Learned estimates of DFT results for possibly hypothetical materials.

[ML-r2SCAN] CoZn2Sn (P42/mnm), (100) surface: vacuum work function = 4.3 eV
[ML-r2SCAN with HSE06 band edges] NbH2/6H-SiC(0001) (remark: this method failed a lab check): Schottky barrier Φn = 0.4 eV
[ML-r2SCAN] Yb3Ge5/AlGaAs2(110): interfacial energy = 0.1 J/m²
[ML-r2SCAN+rVV10] HfIrBi (F-43m): ħω_p = 1.4 eV
[ML-r2SCAN+U] Fe1 Gd2 Li3 O6 (C2): hole effective mass = 5 m_e
[ML-r2SCAN with HSE06 band edges] Nb3Pt/ZnO(000-1) (remark: this method failed a lab check): Schottky barrier Φn = 0.2 eV
[ML-r2SCAN+rVV10 with HSE06 band edges] film of AlN(10-10) [P63mc] on Ga2O3(100) [C2/m]: valence band step from Ga2O3 to AlN = 1.5 eV
[ML-r2SCAN] a-Ta–Ge–As (40 at.% Ta, 19 at.% Ge and 41 at.% As) (remark: a learned potential made the glass): total dielectric constant (electronic + ionic) = 19
[ML-HSE06] Ho3 Li9 Mg4 O48 Y16 (I4mm) (remark: 4f levels left out): predicted E_gap = 3.6 eV
[an ML model of a dielectric-dependent hybrid+SOC] β-Ga2O3/β-(AlxGa1−x)2O3 (x = 0.625) heterojunction (substrate: β-Ga2O3(−201)) (remark: this method failed a lab check): valence band step from β-Al1.25Ga0.75O3 to β-Ga2O3 = 0.3 eV
[ML-HSE06+SOC] Al0.8125Ga0.1875As0.9375Sb0.0625/In0.375Al0.625Sb on GaSb(001) (remark: this method failed a lab check): valence band step from In0.375Al0.625Sb to Al0.8125Ga0.1875As0.9375Sb0.0625 = -0.5 eV
[ML-HSE06] ZnV2O6 (Pbcn), Li on Zn's site (remark: further charges may be stable): charge-state transition level (0/−1) referenced to the VBM = 0.6 eV
[ML-r2SCAN] Cu9 Ga2 Sc1 (R-3m): predicted E_gap = 0.0 eV
[ML-HSE06] Cl6 Ge2 K1 Tl1 (C2/c): ε∞ = 3.3
[ML-r2SCAN with HSE06 band edges] Nb3Ga2/diamond(100) (remark: this method failed a lab check): Schottky barrier Φn = 4.0 eV
[ML-HSE06] F7 Ru1 Y1 (P21/c): predicted E_gap = 2.6 eV